All values below are estimates from a machine-learned model of what the named method would give, not calculations or measurements. Some random noise has been added.

ML-estimated HSE06 predicts the E_bind for neutral pair from neutral constituents (positive if bound) for a complex of a substitutional germanium impurity and a nickel interstitial defect in Si-I to be 0.0 eV.
Modelling Ca on Ge's site next to interstitial Mn in zinc-blende SiGe (F-43m, an ordered alloy) with ML-estimated HSE06, one finds that the binding energy Eb for neutral pair from neutral constituents (> 0 is attractive) is 2.3 eV.
At the ML-estimated HSE06 level, the binding energy (positive if they attract) (between neutral defects) for a substitutional gold dopant neighboring a substitutional calcium dopant (AuSi–CaSi) in diamond cubic Si is 1.6 eV.
Applied to Ti at an interstitial site neighboring Au at an interstitial site in diamond cubic elemental silicon, ML-estimated HSE06 gives the association energy (neutral defects, positive if bound) as 0.9 eV.
The value we adopt for the ML-estimated HSE06 trap binding energy (last interstitial only, all species neutral, positive if trapped) of H at an interstitial site held at the Zn2V cluster in diamond cubic silicon (Fd-3m) is 2.4 eV.
For reference, the ML-estimated HSE06 total vacancy-dopant binding energy for a vacancy with one C and three Sb on neighbouring lattice sites in diamond cubic Si (Fd-3m) (remark: all defects neutral) is 5.6 eV.
Modelling interstitial Ru held at a dopant-vacancy complex of composition Te4V in diamond cubic Si (Fd$\bar{3}$m, no. 227) with ML-estimated HSE06, one finds that the sequential binding energy (energy with which the preformed neutral cluster holds one further neutral interstitial) is 0.7 eV.
Question: For Au on Si's site next to interstitial Mn in zinc-blende SiGe (F-43m, an ordered alloy), what is the binding energy (positive if they attract) (between neutral defects) in ML-estimated HSE06? Answer: 1.2 eV.
The value we adopt for the ML-estimated HSE06 binding energy (positive if they attract) (between neutral defects) of the Cd_Si–Fe_Ge complex in zinc-blende Si0.5Ge0.5 (an ordered alloy) is 0.03 eV.
For the complex formed when an extra S atom between lattice sites joins a cluster of four Zn substituted next to a vacancy in diamond-cubic germanium (Fd-3m), the trap binding energy (last interstitial only, all species neutral, positive if trapped) at the ML-estimated HSE06 level of theory is 5.1 eV.
The ML-estimated HSE06 functional places the complex binding energy (neutral pair from neutral constituents, energy released on pairing) for a Mn_Ge-Cr_i pair in diamond-cubic Ge at 2.49 eV.
The binding energy (positive if they attract) (between neutral defects) obtained with ML-estimated HSE06 for Fe on Si's site next to Pd on Si's site in zinc-blende SiGe (F-43m, an ordered alloy) is 0.47 eV.
The incremental binding energy (separate cluster and interstitial minus the combined complex, all neutral) for a single H interstitial bound to the vacancy-centred Si2V cluster in Ge (germanium), according to ML-estimated HSE06, is about 2.3 eV.
When the Hf–W complex (Hf_Ge–W_Ge) in zincblende SiGe (an ordered alloy) is treated with ML-estimated HSE06, the binding energy (positive if they attract) (between neutral defects) is 0.61 eV.
Checked the ML-estimated HSE06 binding energy (positive if they attract) (between neutral defects) for a pair made of a substitutional N atom and the Zn interstitial in diamond cubic Si and got 2.6 eV.
Our ML-estimated HSE06 estimate of the binding energy (positive if they attract) (between neutral defects) for the Br_Ge–Hf_i pair in α-germanium is 2.38 eV.
In the case of the Nᵢ–Mn_Si pair in zinc-blende SiGe (#216, compositionally ordered alloy), the binding energy Eb (neutral defects, energy released on pairing) from ML-estimated HSE06 is 1.7 eV.
Our ML-estimated HSE06 estimate of the binding energy (positive if they attract) (between neutral defects) for Pt on Si's site next to interstitial Li in zinc-blende SiGe (F-43m, an ordered alloy) is 1.7 eV.
